ML-r²SCAN gives SrCuN (P4/mmm) a room-temperature resistivity of 22.7 uOhm cm.
ML-GGA-PBEsol predicts that hexagonal Ga₂Fe₃Pt₃ (P6₃/mmc) has a room-temperature resistivity of 24.4 uOhm cm.
ML-GGA-PBEsol gives PdMg (P4/mmm) a room-temperature resistivity of 3.53 uOhm cm.
ML-PBEsol + spin-orbit coupling gives rhombohedral Ta₂CuC (R-3m) a room-temperature resistivity of 31.5 uOhm cm.
ML-r²SCAN gives cubic Fe₇Pd (Im-3m) a room-temperature resistivity of 7.0 uOhm cm.
ML-r²SCAN gives Hf36Mo4C9N27 (P3m1) a room-temperature resistivity of 39.8 uOhm cm.
ML-r²SCAN gives orthorhombic CaAg₃ (Cmcm) a room-temperature resistivity of 7.6 uOhm cm.
ML-r²SCAN gives Si3GeSb3P (P-62m) a room-temperature resistivity of 38.1 uOhm cm.